Estimates for ideal, clean interfaces

rhombohedral Bi(01-12)/hexagonal YCu5(0001); surrogate r2SCAN+rVV10; work of separation: 1.97 J/m²
hexagonal Ta2GaC(0001)/tetragonal Cu2HgGeS4(001); surrogate r2SCAN+rVV10 (remark: this method failed a lab check: work of separation); work of separation: 3.29 J/m²
orthorhombic Ir2Si(010)/cubic BeSe(100); surrogate r2SCAN+rVV10 (remark: this method failed a lab check: work of separation); work of separation: 1.54 J/m²
L21 Co2FeAl(110)/perovskite LaLuO3(100); surrogate r2SCAN+rVV10 (remark: this method failed a lab check: work of separation); work of separation: 1.57 J/m²
tetragonal Ir3Si(110)/hexagonal Ti(0001); surrogate r2SCAN+rVV10; work of separation: 6.7 J/m²
I41/a BaWO4(001) on Fm-3m KCl(100); surrogate r2SCAN+rVV10; work of separation: 0.31 J/m²
R-3m RbSmSe2(10-14) on Fd-3m Ag2MoO4(110); surrogate r2SCAN+rVV10; work of separation: 1.01 J/m²
Cmcm NiB(010) on Pm-3m Ni3Si(110); surrogate r2SCAN+rVV10; work of separation: 4.02 J/m²
fcc Rh(111)/hexagonal TlInS2(0001); surrogate r2SCAN+rVV10 (remark: this method failed a lab check: work of separation); work of separation: 0.92 J/m²
fluorite-type RaF2(111)/tetragonal Bi2O2Se(101); surrogate r2SCAN+rVV10; work of separation: 0.74 J/m²
Fd-3m LuIr2(100) on P63mc GaN(11-20); surrogate r2SCAN+rVV10 (remark: this method failed a lab check: work of separation); work of separation: 2.79 J/m²
fcc Au(111)/tetragonal TaO2(110); surrogate r2SCAN+rVV10; work of separation: 1.35 J/m²
cubic Co2MnSi(111)/rhombohedral KErS2(0001); surrogate r2SCAN+rVV10 (remark: this method failed a lab check: work of separation); work of separation: 0.49 J/m²
face-centered cubic Ni(100)/trigonal CaCd2Sb2(10-11); surrogate r2SCAN+rVV10 (remark: this method failed a lab check: work of separation); work of separation: 2.16 J/m²
cubic TiW(110) [bcc (110)]/fluorite-type PrH2(110); surrogate r2SCAN+rVV10; work of separation: 2.21 J/m²
orthorhombic Hf3AlN(001)/trigonal Sb2Te(0001); surrogate r2SCAN+rVV10; work of separation: 1.87 J/m²
La(111) on Al2SiO5(001) (andalusite structure); surrogate r2SCAN+rVV10 (remark: this method failed a lab check: a work of adhesion's change between two substrates); work of separation: 1.78 J/m²
tetragonal Mo2B(001)/hexagonal Zr5Si3(10-10); surrogate r2SCAN+rVV10; work of separation: 4.62 J/m²
tetragonal TiAl3(101)/fcc Pt(100); surrogate r2SCAN+rVV10; work of separation: 5.22 J/m²
P-6m2 WN(10-10) on Fm-3m HfO2(111); surrogate r2SCAN+rVV10 (remark: this method failed a lab check: work of separation); work of separation: 0.83 J/m²
Fm-3m Rh(111) on Fm-3m LaS(100); surrogate r2SCAN+rVV10; work of separation: 2.69 J/m²
NiAl(110) on ZrN(110) (rock salt structure); surrogate r2SCAN+rVV10 (remark: this method has passed no lab check, and failed one on pairs that react); work of separation: 2.88 J/m²
orthorhombic Sb2Se3(100)/rock-salt LiF(100); surrogate r2SCAN+rVV10; work of separation: 0.2 J/m²
cubic NbN(100)/α-Ti3AlC2(0001); surrogate r2SCAN+rVV10; work of separation: 3.61 J/m²